Predictions of a model fitted to DFT for real and hypothetical materials.

ML-r²SCAN gives PtAl3 in I4/mmm an interband contribution to ε_2 at 5 eV of 8.13.
ML-r²SCAN gives NiCuZnAl in P4mm an interband contribution to ε_2 at 5 eV of 8.10.
ML-r²SCAN gives Ga5AuMn6 in Cmmm an interband contribution to ε_2 at 5 eV of 9.6.
ML-r²SCAN predicts that MnPt5Ag2 in I4/mmm has an interband contribution to ε_2 at 5 eV of 5.20.
ML-r²SCAN predicts that Ca2HfPt4Cr3 in P-4m2 has an interband contribution to ε_2 at 5 eV of 7.97.
ML-r²SCAN gives Ca3Hf18Cr3Ga6Pt2 in P-62m an interband contribution to ε_2 at 5 eV of 8.40.
ML-r²SCAN gives Pd7InGe2 in I4/mmm an interband contribution to ε_2 at 5 eV of 5.54.
ML-r²SCAN gives La5Co4Ag5Pd6 in R-3m an interband contribution to ε_2 at 5 eV of 6.73.
ML-r²SCAN predicts that TiRuGaCo in F-43m has an interband contribution to ε_2 at 5 eV of 11.6.
ML-r²SCAN gives Y12GaAl7 in I4/mcm an interband contribution to ε_2 at 5 eV of 6.62.
ML-r²SCAN gives CaTaNbRu2 in I-4m2 an interband contribution to ε_2 at 5 eV of 12.3.
ML-r²SCAN gives CrRh5Ir2 in I4/mmm an interband contribution to ε_2 at 5 eV of 5.34.
ML-r²SCAN gives ZrNb2Ga in Cmcm an interband contribution to ε_2 at 5 eV of 10.5.
ML-r²SCAN gives TiTaW2 in F-43m an interband contribution to ε_2 at 5 eV of 20.2.
ML-r²SCAN gives Ag2Ni3Se6 in C2/m an interband contribution to ε_2 at 5 eV of 4.78.
ML-r2SCAN+rVV10 gives La4Bi2SbC2 in C2/m an interband contribution to ε_2 at 5 eV of 8.24.
ML-r²SCAN predicts that EuY3Te4 in Pmmm has an interband contribution to ε_2 at 5 eV of 9.1.
ML-r²SCAN gives Zn6AlMg12 in R-3m an interband contribution to ε_2 at 5 eV of 1.06.
ML-r²SCAN predicts that VCo5 in Cmmm has an interband contribution to ε_2 at 5 eV of 5.97.
ML-r²SCAN gives Th4AuGaN2 in P-6m2 an interband contribution to ε_2 at 5 eV of 7.21.
ML-r²SCAN gives Hf3Co in Pnma an interband contribution to ε_2 at 5 eV of 8.8.
ML-r²SCAN predicts that Sc2Mg3Pd4 in C2/m has an interband contribution to ε_2 at 5 eV of 7.22.
ML-r²SCAN predicts that Fe6AgBi in P4/mmm has an interband contribution to ε_2 at 5 eV of 6.65.
ML-r²SCAN gives LaSc2Pt2 in Pmma an interband contribution to ε_2 at 5 eV of 10.3.